Surrogate-model predictions

- CaMg₂N₂(0001) (P-3m1) with a Nb₄N₅(100) (I4/m) overlayer: ML-estimated r²SCAN+rVV10 (remark: this method failed a lab check: work of separation) ideal work of separation 1.39 J/m²
- Pd₂B(101) (Pnnm) with a Zr₃Te(110) (I-4) overlayer: ML-estimated r²SCAN+rVV10 ideal work of separation 4.28 J/m²
- CaSnO₃(001) (Pnma) with a ThNi₂(10-10) (P6/mmm) overlayer: ML-estimated r²SCAN+rVV10 (remark: this method failed a lab check: work of separation) ideal work of separation 3.33 J/m²
- Fm-3m Au(111) on Fm-3m Xe(111): ML-estimated r²SCAN+rVV10 (remark: this method failed a lab check: work of separation) ideal work of separation 0.29 J/m²
- Zr(0001)/TaN-terminated Ta₂N(−12−11) interface: ML-estimated r²SCAN+rVV10 (remark: this method has passed no lab check, and failed one on pairs that react) ideal work of separation 4.41 J/m²
- MgNb₂O₆(010) (Pbcn) with a SrTiO₃(110) (Pm-3m) overlayer: ML-estimated r²SCAN+rVV10 ideal work of separation 1.44 J/m²
- SrWO₄(112) (I4₁/a) with a RbHoS₂(0001) (R-3m) overlayer: ML-estimated r²SCAN+rVV10 ideal work of separation 0.33 J/m²
- ZrO₂(111) (Fm-3m) with a BeSe(111)A (F-43m) overlayer: ML-estimated r²SCAN+rVV10 ideal work of separation 1.7 J/m²
- Fm-3m Yb(111) on P-3m1 HfS2(0001): ML-estimated r²SCAN+rVV10 (remark: this method failed a lab check: work of separation) ideal work of separation 1.8 J/m²
- ZnSb₂O₆(101) (P4₂/mnm) with a Ni(110) (Fm-3m) overlayer: ML-estimated r²SCAN+rVV10 (remark: this method failed a lab check: work of separation) ideal work of separation 2.05 J/m²
- HoTl(110) (Pm-3m) with a NbB₂(0001) (P6/mmm) overlayer: ML-estimated r²SCAN+rVV10 ideal work of separation 3.49 J/m²
- KYS₂(0001) (R-3m) with a Nb₃Al₂C(110) (P4₁32) overlayer: ML-estimated r²SCAN+rVV10 (remark: this method failed a lab check: work of separation) ideal work of separation 0.67 J/m²
- CrO₂(100) (P4₂/mnm) with a Ga(001) (Cmce) overlayer: ML-estimated r²SCAN+rVV10 ideal work of separation 1.35 J/m²
- Ca₄Sb₂O(001) (I4/mmm) with a TeO₂(101) (P4₁2₁2) overlayer: ML-estimated r²SCAN+rVV10 ideal work of separation 1.07 J/m²
- Cmce Ga(001) on Fm-3m Mg2Ge(111): ML-estimated r²SCAN+rVV10 (remark: this method failed a lab check: work of separation) ideal work of separation 1.17 J/m²
- P63/mmc Be(0001) on C2/m PaOBr3(10-1): ML-estimated r²SCAN+rVV10 (remark: this method failed a lab check: work of separation) ideal work of separation 0.18 J/m²